cubic Ni3Ge (space group Pm-3m) by ML-DFT-r2SCAN -> mean linear CTE at room temperature 12.2 ppm/°C
rhombohedral Ba4ZrO6 (space group R-3c) by ML-DFT-r2SCAN -> mean linear CTE at room temperature 13.0 ppm/°C
orthorhombic MnCu2Ir2 (space group Cmc2_1) by ML-r2SCAN, quasi-harmonic to first order -> average linear CTE at room temperature (r2SCAN) 9.9 ppm/°C
orthorhombic Ra4NaLi3O12 (space group Amm2) by ML-r2SCAN, quasi-harmonic to first order -> average linear CTE at room temperature (r2SCAN) 22.5 ppm/°C
monoclinic Sc3Ta11C2N24 (space group P2_1/m) by ML-r2SCAN, quasi-harmonic to first order -> average linear CTE at room temperature (r2SCAN) 5.6 ppm/°C
cubic DyIn2Fe4Ni6C (space group F-43m) by ML-r2SCAN, quasi-harmonic to first order -> average linear CTE at room temperature (r2SCAN) 12.8 ppm/°C
CaAu (space group Pm-3m) by ML-r2SCAN, quasi-harmonic to first order -> average linear CTE at room temperature (r2SCAN) 20.1 ppm/°C
monoclinic TaTi10AsO24 (space group C2/m) by ML-r2SCAN, quasi-harmonic to first order -> average linear CTE at room temperature (r2SCAN) 5.8 ppm/°C
cubic Sc3Nb3C (space group Fd-3m) by ML-r2SCAN, quasi-harmonic to first order -> average linear CTE at room temperature (r2SCAN) 7.4 ppm/°C
tetragonal Mg12Zn4In9Ge3Rh8 (space group I-4) by ML-r2SCAN, quasi-harmonic to first order -> average linear CTE at room temperature (r2SCAN) 14.2 ppm/°C
tetragonal V6SiBi2PS6 (space group P-42m) by ML-r2SCAN+rVV10 -> mean linear CTE at room temperature 9.9 ppm/°C
cubic ordered Ga0.875In0.125P (space group F-43m) by ML-DFT-r2SCAN -> mean linear CTE at room temperature 5.4 ppm/°C
Er2Fe12P7 (space group Pm) by ML-r2SCAN+rVV10, quasi-harmonic to first order -> average linear CTE at room temperature (r2SCAN) 11.4 ppm/°C
cubic ordered Ti0.875Hf0.125P (space group Fm-3m) by ML-DFT-r2SCAN -> mean linear CTE at room temperature 9.1 ppm/°C
orthorhombic TcOs2Sb6 (space group Pnnm) by ML-r2SCAN, quasi-harmonic to first order -> average linear CTE at room temperature (r2SCAN) 6.9 ppm/°C
rhombohedral Cu12Ge3IrPt (space group R-3) by ML-r2SCAN, quasi-harmonic to first order -> average linear CTE at room temperature (r2SCAN) 15.6 ppm/°C
orthorhombic RbKTa2O6 (space group Cmcm) by ML-r2SCAN+rVV10, quasi-harmonic to first order -> average linear CTE at room temperature (r2SCAN) 9.8 ppm/°C
trigonal RhLuGaC (space group P-3m1) by ML-r2SCAN, quasi-harmonic to first order -> average linear CTE at room temperature (r2SCAN) 9.3 ppm/°C
triclinic BeCdSn2P4 (space group P-1) by ML-DFT-r2SCAN -> mean linear CTE at room temperature 5.8 ppm/°C
Y3AuC (space group Pm-3m) by ML-r2SCAN, quasi-harmonic to first order -> average linear CTE at room temperature (r2SCAN) 8.8 ppm/°C
monoclinic Mg31WC48 (space group Cm) by ML-DFT-r2SCAN -> mean linear CTE at room temperature 7.6 ppm/°C
monoclinic CH5ClNO3PZn (space group P2_1/c) by ML-r2SCAN, quasi-harmonic to first order -> average linear CTE at room temperature (r2SCAN) 17.0 ppm/°C
tetragonal Zn2GeSiP4 (space group I-4) by ML-r2SCAN, quasi-harmonic to first order -> average linear CTE at room temperature (r2SCAN) 5.7 ppm/°C
Hf2AlN (space group P63/mmc) by ML-DFT-r2SCAN -> mean linear CTE at room temperature 7.1 ppm/°C
cubic Fe2MnGa (space group Fm-3m) by ML-r2SCAN, quasi-harmonic to first order -> average linear CTE at room temperature (r2SCAN) 14.0 ppm/°C
Li3Ac2Ru9Au10 (space group F-43m) by ML-r2SCAN, quasi-harmonic to first order -> average linear CTE at room temperature (r2SCAN) 13.5 ppm/°C
tetragonal Nb2CrPd9 (space group P4/mmm) by ML-r2SCAN, quasi-harmonic to first order -> average linear CTE at room temperature (r2SCAN) 10.3 ppm/°C
rhombohedral Sc2Ti3Zn16Rh6 (space group R3m) by ML-r2SCAN, quasi-harmonic to first order -> average linear CTE at room temperature (r2SCAN) 12.9 ppm/°C
BaRaB4O8 (space group I-4m2) by ML-DFT-r2SCAN -> mean linear CTE at room temperature 8.6 ppm/°C
trigonal Nb21Al3BiC6 (space group P3m1) by ML-DFT-r2SCAN -> mean linear CTE at room temperature 6.0 ppm/°C
monoclinic Co8Pd3Pt9 (space group Pc) by ML-r2SCAN, quasi-harmonic to first order -> average linear CTE at room temperature (r2SCAN) 11.2 ppm/°C
monoclinic Sr3CuNb2O9 (space group C2/m) by ML-r2SCAN+U -> mean linear CTE at room temperature 10.1 ppm/°C